crystal  functional  remark  work of separation W_sep [J/m²]
NbGa3(001) (I4/mmm)/ErNiSb(110) (F-43m)  ML-r2SCAN+rVV10  this method failed a lab check  2.37
I41/amd Mg2NF(001) on P312 SrGeTeO6(11-20)  ML-r2SCAN+rVV10  this method failed a lab check  1.74